Estimates, from a fitted model

# ML-estimated energy gap [electronvolts]; ML-estimated bulk modulus [gigapascals]; ML-estimated mean atomic volume [Å^3]
Hf0.04V6.96S8 = 0.12 106 14.72
Sr$_{0.01}$Ba$_{0.99}$Cu$_2$O$_3$ (strontium barium copper oxide) (space group #65) = 1.13 78 14.84
K$_2$GeTeO$_6$ = 4.09 74 13.94
Na2Pr2SiS6 = 3.16 39.3 23.5
Hf$_{0.15}$Sn$_{0.85}$O$_2$ (hafnium tin oxide) = 4.13 212 11.87
Sb$_6$H$_3$O$_7$F = 3.13 34.4 15.51
Na3HO = 3.77 31.3 15.16
K$_{1.3}$Cs$_{0.7}$Se (potassium cesium selenide) = 2.68 16.3 40.0
Sr$_{0.1}$Ca$_{0.9}$ZrO$_3$ (strontium calcium zirconium oxide) = 5.64 157 12.98
K$_2$CaPb$_3$Se$_2$O$_{12}$ = 3.55 40.8 16.49
CaFe$_{0.1}$Mn$_{1.9}$As$_2$ (calcium iron manganese arsenide) = 0.99 51 21.5
CrAg$_{0.99}$Cu$_{0.01}$P$_2$S$_6$ = 1.29 29.0 20.3
TlEu$_{0.63}$Sb$_{0.37}$S$_2$ = 1.36 33.7 26.3
Xe$_{0.99}$In$_{0.01}$ (space group #225) = 8.93 3.64 60.4
SrHo$_{0.2}$Y$_{0.8}$AgS$_3$ = 2.65 60 22.8
Cs$_3$LaMnI$_8$ (cesium lanthanum manganese iodide) = 3.28 13.2 45.1
CeEr0.75Gd0.25S3 = 1.34 83 23.3
CuH$_4$SO$_5$ = 3.32 36.4 9.28
Cs$_2$Be$_2$Ge$_2$O$_7$ = 5.57 57 15.66
Sr$_2$Te$_2$As$_2$S$_3$ (space group #14) = 1.52 33.3 27.6
CoSnIrS$_4$ (cobalt tin iridium sulfide) = 0.94 95 17.92
K$_{5.25}$Cs$_{0.75}$Sn$_2$Se$_7$ (potassium cesium tin selenide) = 2.27 16.3 34.7
Sc0.0176Cu0.2024Bi2O3 = 2.30 56 16.29
Ti$_{0.4}$Sn$_{0.6}$S$_2$ (titanium tin sulfide) (space group #164) = 1.14 36.0 21.5
Cs$_{0.02}$Li$_{0.98}$Cl (cesium lithium chloride) = 9.10 33.0 17.68
YBi(SbO$_4$)$_2$ = 3.26 127 12.95
Sr-Li-Mg-Bi compound Sr$_{0.04}$LiMg$_{0.96}$Bi = 0.32 35.3 25.7
Ag$_2$W$_{0.95}$Mo$_{0.05}$O$_4$ (silver tungsten molybdenum oxide) = 3.23 73 14.43
La(AlS$_2$)$_3$ = 3.21 56 21.3
LiMgAs$_{0.95}$P$_{0.05}$ = 1.49 46.9 19.80
ordered CaTe$_{0.5}$S$_{0.5}$ = 3.82 51 27.5
K1.92Na0.08S = 2.40 21.7 32.9